tetragonal Ga3 Sc1 Y4 [P4/mmm] by ML-r2SCAN meta-GGA -> largest principal plasma frequency 2.9 eV
orthorhombic Fe2 Ni1 Pt5 [Pbam] by ML-r2SCAN meta-GGA -> largest principal plasma frequency 4.6 eV